{"compound": "CaYHf8C3N7", "space_group": "P2/m", "method": "ML-r²SCAN", "interband ε2 (2 eV)": 2.37}
{"compound": "RhCoMnTi", "space_group": "F-43m", "method": "ML-r²SCAN", "interband ε2 (2 eV)": 28.7}